Machine-learning estimates, not calculations

{"compound": "HfO4Zr", "space_group": "Pc", "system": "Ta–Zn complex (Ta_Hf–Zn_Zr), chemically ordered alloy", "method": "ML-predicted HSE06", "binding energy of the complex (energy released on pairing) for Ta_Hf[+] + Zn_Zr[2+] -> (Ta_Hf-Zn_Zr)[3+] [eV]": 0.09}
{"compound": "wurtzite BeO", "space_group": "P6_3mc", "system": "F–Na complex (F_O–Na_Be)", "method": "ML-estimated HSE06", "binding energy of the complex (energy released on pairing) for EF = Ev + Eg/2 [eV]": 1.65}
{"compound": "zinc-blende GaAs", "space_group": "F-43m", "system": "Se on As's site next to a vacancy of As", "method": "surrogate HSE06", "binding energy of the complex (energy released on pairing) for Se_As[+] + V_As[+] -> (Se_As-V_As)[2+] [eV]": -0.04}
{"compound": "monoclinic HfO2", "space_group": "P2_1/c", "system": "Se–Ti complex (Se_O–Ti_Hf)", "method": "estimated HSE06", "binding energy of the complex (energy released on pairing) for Se_O[0] + Ti_Hf[2-] -> (Se_O-Ti_Hf)[2-] [eV]": 0.74}
{"compound": "diamond cubic Si", "system": "Te–Cu complex (Te_Si–Cu_i)", "method": "estimated HSE06", "binding energy of the complex (energy released on pairing) for Te_Si[0] + Cu_i[0] -> (Te_Si-Cu_i)[0] [eV]": 0.61}
{"compound": "h-BN", "space_group": "P6_3/mmc", "system": "Br–F complex (Br_N–F_i)", "method": "ML-estimated HSE06", "binding energy of the complex (energy released on pairing) for neutral pair from neutral constituents [eV]": 4.39}
{"compound": "low quartz (O2Si)", "system": "Te–Zr complex (Te_O–Zr_Si)", "method": "ML-predicted HSE06", "binding energy of the complex (energy released on pairing) for neutral pair from neutral constituents [eV]": 0.49}
{"compound": "diamond (C)", "system": "N–F complex (N_C–F_i)", "method": "surrogate HSE06", "binding energy of the complex (energy released on pairing) for N_C[0] + F_i[-] -> (N_C-F_i)[-] [eV]": 1.06}
{"compound": "corundum (Al2O3)", "system": "In–Ni complex (In_Al–Ni_Al)", "method": "ML-HSE06", "binding energy of the complex (energy released on pairing) for p-type limit, EF = Ev [eV]": -0.2}
{"compound": "wurtzite GaN", "space_group": "P63mc", "system": "Nb on Ga's site next to interstitial F", "method": "estimated HSE06", "binding energy of the complex (energy released on pairing) for p-type limit, EF = Ev [eV]": -0.09}
{"compound": "hexagonal La2O3", "space_group": "P-3m1", "system": "Hf on La's site next to Re on La's site", "method": "estimated HSE06", "binding energy of the complex (energy released on pairing) for neutral pair from neutral constituents [eV]": 0.92}
{"compound": "4H-CSi", "space_group": "P6_3mc", "system": "Cl–K complex (Cl_C–K_i)", "method": "estimated HSE06", "binding energy of the complex (energy released on pairing) for p-type limit, EF = Ev [eV]": -1.27}
{"compound": "hafnon (HfO4Si)", "system": "As–C complex (As_Hf–C_O)", "method": "estimated HSE06", "binding energy of the complex (energy released on pairing) for neutral pair from neutral constituents [eV]": 2.96}
{"compound": "InGaZnO4", "space_group": "P2/m", "system": "Ag on Zn's site next to Mg on Ga's site, an ordered alloy", "method": "ML-HSE06", "binding energy of the complex (energy released on pairing) for neutral pair from neutral constituents [eV]": 0.34}
{"compound": "zincite (OZn)", "system": "Mg–Be complex (Mg_Zn–Be_i)", "method": "ML-estimated HSE06", "binding energy of the complex (energy released on pairing) for EF = Ev + Eg/2 [eV]": 0.02}
{"compound": "rutile TiO2", "space_group": "P42/mnm", "system": "Ca on Ti's site next to a vacancy of Ti", "method": "estimated HSE06", "binding energy of the complex (energy released on pairing) for Ca_Ti[0] + V_Ti[0] -> (Ca_Ti-V_Ti)[0] [eV]": 0.99}
{"compound": "zincblende GeSi", "system": "C–F complex (C_Si–F_Si), chemically ordered alloy", "method": "ML-predicted HSE06", "binding energy of the complex (energy released on pairing) for C_Si[0] + F_Si[0] -> (C_Si-F_Si)[0] [eV]": 0.47}
{"compound": "wurtzite AlN", "system": "C–N complex (C_N–N_i)", "method": "estimated HSE06", "binding energy of the complex (energy released on pairing) for C_N[-] + N_i[0] -> (C_N-N_i)[-] [eV]": 0.85}
{"compound": "β-N4Si3", "system": "C–Lu complex (C_Si–Lu_Si)", "method": "estimated HSE06", "binding energy of the complex (energy released on pairing) for neutral pair from neutral constituents [eV]": 1.51}
{"compound": "monoclinic ZrO2", "space_group": "P21/c", "system": "N on O's site next to P on Zr's site", "method": "ML-estimated HSE06", "binding energy of the complex (energy released on pairing) for N_O[4+] + P_Zr[+] -> (N_O-P_Zr)[5+] [eV]": 1.18}
{"compound": "rutile GeO2", "system": "Cu–Hf complex (Cu_Ge–Hf_Ge)", "method": "ML-estimated HSE06", "binding energy of the complex (energy released on pairing) for Cu_Ge[3-] + Hf_Ge[0] -> (Cu_Ge-Hf_Ge)[3-] [eV]": 0.29}
{"compound": "cubic In2O3", "system": "Cl–Sc complex (Cl_O–Sc_In)", "method": "ML-predicted HSE06", "binding energy of the complex (energy released on pairing) for neutral pair from neutral constituents [eV]": 0.1}
{"compound": "β-Ga2O3", "space_group": "C2/m", "system": "Cu on Ga's site next to Se on O's site", "method": "ML-predicted HSE06", "binding energy of the complex (energy released on pairing) for Cu_Ga[0] + Se_O[4+] -> (Cu_Ga-Se_O)[4+] [eV]": 2.93}